| Crystal | Space group | Method | Effective hole mass parallel to the ab plane [m_e] |
|---|---|---|---|
| F8 Fe2 K1 La1 | I422, No. 97 | ML-DFT-r2SCAN | 48 |